# ML estimates for real and hypothetical materials

[an ML model of a dielectric-dependent hybrid + spin-orbit coupling] KSbS3–KTa0.5Nb0.5O3 heterointerface, strained to LSAT (001) (remark: this method failed a lab check): conduction-band offset (KTa0.5Nb0.5O3 minus KSbS3) = 0.06 eV
[ML-r2SCAN with HSE06's shift] glassy Hf0.57Al0.25Lu0.18O1.78 (remark: a learned potential made the glass; this method failed a lab check): estimated Tauc gap = 5.60 eV
[ML-r²SCAN] amorphous Ba46La27Hf27 oxide (remark: a learned potential made the glass): DC dielectric constant = 18.2
[ML-r2SCAN+rVV10 with HSE06 band edges] P4/nmm Bi2OS2(001) on Fm-3m SnTe(100): valence-band offset (Bi2OS2 minus SnTe) = -1.49 eV
[an ML model of a dielectric-dependent hybrid + spin-orbit coupling] BiAl0.5Sc0.5O3–KTaO3 heterointerface, strained to KTaO3 (001) (remark: this method failed a lab check): valence-band offset (BiAl0.5Sc0.5O3 minus KTaO3) = 0.67 eV
[ML-r²SCAN] Na3Mn2USe6 (C2/m): isotropic average of the lattice thermal conductivity tensor at 300 K without isotopic disorder (phonon Boltzmann equation, r2SCAN meta-GGA) = 1.44 W m⁻¹ K⁻¹
[ML-r²SCAN] Zr7Ta3Tc5B2 (I-4m2): Drude plasma frequency = 2.28 eV
[ML-r²SCAN] Ag (silver) (P6_3/mmc), isolated In solute atom: enthalpy of dissolution of the solute from its elemental form = -0.25 eV